Estimated by a model fitted to DFT

tetragonal PbClF(001)/TiSi2-type RuAl2(001) stack
functional: ML-r2SCAN+rVV10
ideal work of separation: 0.52 J/m²

rhombohedral ZnSnF6(01-12)/hexagonal MoSe2(0001) stack
functional: ML-r2SCAN+rVV10
ideal work of separation: 0.22 J/m²

tetragonal SrGa4(101)/antiperovskite Ti3InN(100) stack
functional: ML-r2SCAN+rVV10
ideal work of separation: 2.45 J/m²

cubic NiMnSb(100)/cubic Mg3NF3(100) stack
functional: ML-r2SCAN+rVV10
remark: this method failed a lab check: work of separation
ideal work of separation: 1.95 J/m²